Estimates for ideal, clean interfaces

estimated r2SCAN+rVV10 gives Pnma SrHfO3(001) on I4/mmm Bi2O2Se(103) an interface separation energy of 1.31 J/m^2.

estimated r2SCAN+rVV10 predicts that Fm-3m Th(111) on C2/c ZnSiO3(100) (remark: this method failed a lab check: work of separation) has an interface separation energy of 2.43 J/m^2.

estimated r2SCAN+rVV10 gives Cmcm ScGe2(021) on I-42d ZnGeAs2(110) (remark: this method failed a lab check: work of separation) an interface separation energy of 1.45 J/m^2.

estimated r2SCAN+rVV10 gives I-43d Y2C3(110) on Im-3m Nb(110) an interface separation energy of 2.6 J/m^2.